# Machine-learning estimates for materials that may not exist (not simulated directly)

LaIn31O48 (R-3) by ML-r2SCAN → modulus of rigidity 64 GPa
Cd2C5NI12F3 (P-1) by ML-r²SCAN+rVV10 → modulus of rigidity 5.1 GPa
LiTl9Co3Ir intermetallic (P42/mnm) by ML-r2SCAN → modulus of rigidity 17.6 GPa
K2InSiLa4 (P212121) by ML-r²SCAN+rVV10 → modulus of rigidity 11.3 GPa
C8H10FeN4O6Se2 (P-1) by ML-r²SCAN+rVV10 → modulus of rigidity 10.0 GPa
Cs2UCuAgS6 (P-1) by ML-r²SCAN+rVV10 → modulus of rigidity 10.2 GPa
AgGePAl3 (P-1) by ML-r²SCAN+rVV10 → modulus of rigidity 32.2 GPa
AlHfF7 (P21/c) by ML-r2SCAN → modulus of rigidity 62 GPa